Neural-network predictions (not first-principles results).

ML-r²SCAN run on CaMg8Ga4 in I4/mmm finished: bulk elastic modulus = 48 GPa
ML-r²SCAN with HSE06's shift run on amorphous Sb38Ge6Se56 (remark: a learned potential made the glass; this method failed a lab check) finished: estimated Tauc optical gap = 1.2 eV
ML-r²SCAN with hybrid band edges run on GaN covered by Ti0.9La0.1O1.95 (remark: a learned potential made the glass; this method failed a lab check) finished: conduction band offset (barrier for electrons) = 0.7 eV
ML-r²SCAN+U+rVV10 run on monoclinic RbNbCl6 in Cm finished: hole effective mass = 4 mₑ
ML-r²SCAN run on LaHg2Al in I4/mmm finished: estimated VBM–CBM gap = 0.0 eV
ML-r²SCAN run on orthorhombic Ga3CdN(010) in Imma finished: surface formation energy = 0.7 J m⁻²
ML-r²SCAN+rVV10 with HSE06 band edges run on NaCl(100) on Si(111), fit 3 finished: VBM of NaCl relative to Si = -4.1 eV
ML-HSE run on hexagonal CdTe in P63mc, Tb at the Cd position (Tb(Cd)) (remark: further charges may be stable; 4f levels left out) finished: (+1/0) defect level above the top of the valence band = 1.6 eV
ML-r²SCAN run on orthorhombic HfSc2Bi3 in Cmcm finished: bulk elastic modulus = 71 GPa
ML-HSE run on tetragonal Pd2SiSe4 in I4/m finished: estimated VBM–CBM gap = 1.5 eV
ML-r²SCAN+rVV10 run on MoSe2(0001) on top of PtAs2(100) (remark: this method failed a lab check) finished: interface separation energy = 0.4 J m⁻²
ML-r²SCAN run on TiIr on ZnO(10-10) finished: interfacial energy = -1.8 J m⁻²